Estimated by a model fitted to DFT

crystalline InGaZnO4, with Ga and Zn ordered in rows, Mg on In's site next to Si on In's site by ML-HSE06 (remark: shallow levels aren't counted) → +1/0 level relative to the VBM 0.36 eV
HfO2 [Pca21], substitutional niobium on the hafnium sublattice next to an O_i interstitial by estimated HSE06 (remark: shallow levels aren't counted) → location of ε(+1/-1) above the valence band edge 2.09 eV